amorphous Sn$_{0.53}$Al$_{0.28}$In$_{0.19}$O$_{1.77}$
functional: ML-r2SCAN+rVV10
remark: a learned potential made the glass
elastic modulus: 134 GPa

Al2 Au1 Rb1 S8 Zn4 (P-1), (112) face, from the bulk band edges
functional: ML-HSE06
VBM depth below vacuum: 6.23 eV

amorphous Te57La43 oxide
functional: ML-r2SCAN
remark: a learned potential made the glass
static relative permittivity: 17.8

Pd4 Se2 Te3 (C2/m)
functional: ML-r2SCAN
E$_{form}$: -0.31 eV atom⁻¹

Ca5Mg19Si12 (P-62m), (10-11) surface
functional: ML-r2SCAN
vacuum work function: 3.38 eV

amorphous S$_{0.71}$Te$_{0.24}$Si$_{0.05}$
functional: ML-r2SCAN+rVV10
remark: a learned potential made the glass
energy of formation from the elements: 0.03 eV atom⁻¹

R32 Ni3S2(01-12) on P-4m2 CdZnTe2(001) [zincblende (100)]
functional: ML-r2SCAN+rVV10
remark: this method failed a lab check
work of separation (WoS): 0.85 J m-2

Sc2Pt21B6 (Fm-3m)
functional: ML-r2SCAN
ρ(300 K): 27.2 micro-ohm cm

Ge12 Sc3 U4 Y9 (R-3m), (0001) face
functional: ML-r2SCAN
surface energy γ: 1.15 J m-2

Ag1 Bi1 Ge2 Se6 (C2/c)
functional: ML-r2SCAN
r2SCAN high-frequency relative permittivity: 10.3

Si6H8CrO4S2 (C2/m)
functional: ML-r2SCAN+rVV10
m$_{h}$: 10.0 m_e

Hf2 In3 Mg1 (Cmmm)
functional: ML-r2SCAN
estimated band gap: 0.00 eV

MgB26 (P-4n2)
functional: ML-r2SCAN
lattice contribution to the thermal conductivity at 300 K (directional average, single isotope per element, r2SCAN + BTE): 11.8 W m-1 K-1

N3 Sr2 Ta1 (C2/c)
functional: ML-r2SCAN+rVV10
E$_{form}$: -1.42 eV atom⁻¹

film of SnSe$_{2}$(0001) (P-3m1) on NiFe$_{2}$O$_{4}$(100) (Imma) [spinel (110)]
functional: ML-r2SCAN+rVV10
remark: this method failed a lab check
work of separation (WoS): 0.44 J m-2

F16 P1 Sr7 Zn1 (P1)
functional: ML-r2SCAN+rVV10
E$_{form}$: -3.76 eV atom⁻¹

Ca1 Cu2 Ge2 (I4/mmm), neutral vacant Ca site, Ca-rich growth conditions
functional: ML-r2SCAN
E$_{form}$: 3.77 eV

VW14Mo (I-42m), (001) surface
functional: ML-r2SCAN
O adsorption energy (r2SCAN): -2.03 eV

Gd2 H3 N1 (P6$_{3}$22)
functional: ML-r2SCAN
remark: without LO-TO splitting
highest optical phonon frequency at Γ: 1259 1/cm

amorphous Hf48W31Bi21 oxide
functional: ML-r2SCAN
remark: a learned potential made the glass
static relative permittivity: 16.5

Co1 Lu3 Mn2 Ni7 Sn4 (R-3m)
functional: ML-r2SCAN
bulk modulus: 126 GPa

largely disordered BeIr/ZrO$_{2}$ interface
functional: ML-r2SCAN
remark: a learned potential made the glass
ideal work of separation with unrelaxed surfaces: 3.24 J m-2

Fr3 Ga11 In1 K15 Sn6 (I-4m2), (100) face, from the bulk band edges
functional: ML-HSE06
VBM depth below vacuum: 2.46 eV

Cu9 Ni2 Pd1 (P4/mmm), (111) face
functional: ML-r2SCAN
vacuum work function: 4.78 eV